{"compound": "NaScS2", "space_group": "#166", "method": "ML-HSE", "predicted Eg^SOC [eV]": 2.68}
{"compound": "Sr3YMn2O8", "space_group": "#38", "method": "ML-r²SCAN", "unsigned degree of spin polarisation at EF [%]": 91.9}
{"compound": "InVSe4", "space_group": "#63", "system": "Tm_In, under the most favorable growth conditions for the defect", "method": "ML-r²SCAN with HSE06 band edges", "remark": "further charges may be stable", "ΔEf(q = 0) with the Fermi energy at the VBM [eV]": 0.62}
{"compound": "Ba2NF(10-14)/trigonal silica(01-11) interface", "method": "ML-r²SCAN+rVV10", "interface dipole [eV]": -3.06}